Machine-learning estimates, not calculations

[surrogate HSE] h-BN in P63/mmc, Mg on B's site next to interstitial Na: pair binding energy for neutral pair from neutral constituents (positive = bound) = 5.39 eV
[estimated HSE] 4H-SiC in P63mc, W on Si's site next to interstitial N: pair binding energy for W_Si⁰ + N_i⁰ ⇌ (W_Si–N_i)⁰ (positive = bound) = 1.81 eV
[ML-estimated HSE] 2H-MoS2 in P63/mmc, interstitial Co next to interstitial Co (remark: shallow levels aren't counted): (2+/+) level's depth below the conduction band minimum = 0.65 eV
[estimated HSE] monoclinic gallium sesquioxide, complex of Y replacing Ga and Li replacing Ga (remark: shallow levels aren't counted): (0/−) level relative to the valence band maximum = 1.58 eV
[surrogate HSE] diamond (carbon), complex of Sn on a lattice site and F on a lattice site: pair binding energy for F_C⁺ + Sn_C⁰ ⇌ (F_C–Sn_C)⁺ (positive = bound) = 3.68 eV
[estimated HSE] rutile titanium(IV) oxide in P4_2/mnm, no. 136, complex of Zn replacing Ti and Sr replacing Ti: pair binding energy for Sr_Ti²⁻ + Zn_Ti²⁻ ⇌ (Sr_Ti–Zn_Ti)⁴⁻ (positive = bound) = -0.13 eV
[surrogate r²SCAN] zinc blende gallium monoarsenide, As-vacancy-assisted migration of As-site I, charge state +1: migration barrier = 2.87 eV
[surrogate HSE] wurtzite gallium mononitride, complex of Ta replacing Ga and Sc replacing Ga: pair binding energy for EF at the VBM (positive = bound) = 0.17 eV
[ML-estimated HSE] m-zirconium(IV) oxide, complex of Cu in an interstitial position and Ca replacing Zr: pair binding energy for neutral pair from neutral constituents (positive = bound) = 5.79 eV
[surrogate HSE] cubic Sc2O3 in Ia-3, Se on O's site next to interstitial O: pair binding energy for Se_O⁰ + O_i⁰ ⇌ (Se_O–O_i)⁰ (positive = bound) = 1.59 eV
[ML-HSE] ferroelectric orthorhombic hafnium(IV) oxide, complex of Co in an interstitial position and Nb replacing Hf: pair binding energy for EF at the CBM (positive = bound) = 0.23 eV
[ML-HSE] ZB indium monophosphide, complex of Mn in an interstitial position and Be replacing In: pair binding energy for neutral pair from neutral constituents (positive = bound) = 1.72 eV
[estimated HSE] wurtzite beryllium monoxide, complex of Sc replacing Be and I replacing O (remark: shallow levels aren't counted): (3+/2+) level relative to the valence band maximum = 0.19 eV
[surrogate HSE] bulk 2H-tungsten(IV) sulfide, Cr interstitial migration, charge state +1: migration barrier = 0.79 eV
[estimated HSE] 3C-gallium monophosphide, complex of Y replacing Ga and Cl replacing P (remark: shallow levels aren't counted): (+/0) level relative to the valence band maximum = 1.52 eV
[estimated HSE] alpha-quartz silicon(IV) oxide, complex of P replacing O and Ga replacing Si (remark: shallow levels aren't counted): (0/−) level relative to the valence band maximum = 4.29 eV